Rough figures, taken from calculations and perturbed at random.

We consider the ScRh3(100)/MgO(100) interface (remark: this method failed a lab check: a barrier's change between two metals on one substrate), for which the approximate r²SCAN+rVV10 with HSE06 band edges electron barrier height is about 3.87 eV.
Evaluating the association energy for neutral pair from neutral constituents (isolated defects minus complex) for an aluminum atom occupying a boron lattice site complexed with a beryllium atom occupying a boron lattice site in hexagonal BN with approximate DFT-HSE06 gives about 0.16 eV.
For the conduction band discontinuity ΔE_c (positive if higher in the film) for AlInP2(001) [zincblende (100)] covered by TiO2(100) (P42/mnm), the approximate r²SCAN+rVV10 with HSE06 band edges value is about -1.5 eV.
Going by approximate DFT-r2SCAN, the unrelaxed work of separation for a-HfO2 with a crystalline PtRe metal gate, interfacial oxygen 7 nm⁻² (remark: a learned potential made the glass) should be 1.7 J/m^2.
For Ag migration by the interstitial mechanism in Ga2O3 (C2/m, β-phase, charge +1), we find the approximate DFT-r2SCAN 3D migration energy E_m (upper bound) to be 2.39 eV.
The association energy for neutral pair from neutral constituents (isolated defects minus complex) obtained with approximate DFT-HSE06 for a carbon atom occupying an aluminum lattice site complexed with a zinc atom occupying an aluminum lattice site in sapphire (Al2O3) is about 4.7 eV.
For yttrium-vacancy-assisted migration of yttrium-site gallium in YOF (#166, rhombohedral, charge state -3), the energy barrier for migration within the (0 0 1) plane at the approximate DFT-r2SCAN level of theory is 2.82 eV.
Next is Si in place of Al or In at the interface of In0.5Al0.5As on InP(001) (1.43×10¹⁴ per cm²), where approximate DFT-r2SCAN puts the segregation energy from bulk InP at about -0.03 eV.
The approximate r²SCAN with hybrid band edges number for the valence band discontinuity ΔE_v (positive if higher in the semiconductor) of a-Al0.8Zn0.2O1.4 on top of 4H-SiC (remark: a learned potential made the glass) is about 2.97 eV.
